ML-r2SCAN+rVV10 shifted to the HSE06 gap gives rhombohedral Tl4Ce3YS8 [R-3m, rhombohedral] an estimated optical absorption onset relative to Eg of 0.14 eV.